Estimates, from a fitted model

Table. ML-estimated refractive index.
CrNdOTe2 | 3.5
H8PtI4N2 | 2.1
Cs0.1K0.9CuCl3 | 1.7
NaRb2I3 | 1.7
FeCa2SbS6 | 2.6
Cs0.06Rb1.94CrO4 (Pnma, #62) | 1.7
CdH14TeO11 | 1.6
Ba2NCl | 2.2